# Predictions of a model fitted to DFT

When the PbHf0.25Ti0.75O3/SrSnO3 interface on Sr0.5Pb0.5Hf0.75Sn0.25O3(001) is calculated with an ML model of a dielectric-dependent hybrid + spin-orbit coupling (remark: this method failed a lab check), the valence band offset Ev(PbHf0.25Ti0.75O3) − Ev(SrSnO3) is 1.56 eV.
We ran an ML model of a dielectric-dependent hybrid + spin-orbit coupling on the NaNbO3/SrZr0.75Ti0.25O3 interface on SrTiO3(001) (remark: this method failed a lab check) and found that its valence band offset Ev(NaNbO3) − Ev(SrZr0.75Ti0.25O3) is 0.20 eV.
When the β-AlIn0.25Ga0.75O3/β-Al0.5In0.25Ga1.25O3 interface on β-Ga2O3(010) is calculated with an ML model of a dielectric-dependent hybrid + spin-orbit coupling (remark: this method failed a lab check), the valence band offset Ev(β-AlIn0.25Ga0.75O3) − Ev(β-Al0.5In0.25Ga1.25O3) is -0.18 eV.
We ran an ML model of a dielectric-dependent hybrid + spin-orbit coupling on SrTiO3/AgTaO3 on SrTiO3(001) (remark: this method failed a lab check) and found that its valence band offset Ev(SrTiO3) − Ev(AgTaO3) is -0.30 eV.